Wherever a method is named below, the value is a machine-learned estimate of what it would give, not a calculation or measurement. Some random noise has been added.

Estimated total binding energy (energy released on assembling the neutral cluster from isolated neutral defects) for a cluster of one Be and one As substituted next to a vacancy in Ge (ML-estimated hybrid DFT (HSE06)): about 2.4 eV.
The ML-estimated hybrid DFT (HSE06) result for the pair binding energy for neutral defects (positive = bound) of Al on Si's site next to interstitial Al in diamond cubic Si (Fd-3m) is 1.7 eV.
At the ML-estimated DFT (r2SCAN) level, the separation energy per unit area (after relaxation, impurity kept on the side that minimizes the energy) for the Pd(001)/MgO(110) (rock salt structure) junction incorporating an amount of N equivalent to 3/4 ML (remark: not checked against measurements) is 0.1 J m⁻².
Next is the N-Se pair (N_i–Se_Ge) in Ge, where ML-estimated hybrid DFT (HSE06) puts the complex binding energy (> 0 is attractive) for neutral defects at 1.69 eV.
The short answer is that the ML-estimated DFT (r2SCAN) segregation energy (negative when the best interface site is more stable than a site inside the semiconductor) for substitutional Te at the plane of contact between Pd5In3 and Ge(100) (remark: an idealized interface) is -2.4 eV.
Estimated association energy for neutral defects (> 0 is attractive) for Cr on B's site next to interstitial Sc in h-BN (P63/mmc) (ML-estimated hybrid DFT (HSE06)): 2.7 eV.
ML-estimated DFT (r2SCAN) predicts the interface segregation energy (referenced to the dopant inside the semiconductor, negative if the best interface site attracts it) for the RhSi/Ge(100) heterointerface hosting the Ga-on-Ge substitution (remark: an idealized interface) to be -0.70 eV.
The table lists the ML-estimated hybrid DFT (HSE06) binding energy E<sub>b</sub> for neutral pair from neutral constituents (positive if bound) for a pair made of the Si vacancy and a Ru interstitial in zinc-blende GeSi (#216, chemically ordered alloy) as 3.19 eV.
Within ML-estimated DFT (r2SCAN), the relaxed work of separation (impurity left on the energetically preferred surface) for the TiAl(101)-on-BeAl2O4(101) (olivine structure) interface carrying a sheet density of 8.8e14 B atoms per cm² (remark: not checked against measurements) comes to 1.3 J m⁻².
Note on a substitutional manganese impurity at the silicon site adjacent to a palladium interstitial in zinc-blende SiGe (ordered alloy): binding energy (positive if they attract) (between neutral defects) with ML-estimated hybrid DFT (HSE06) is about 1.7 eV.
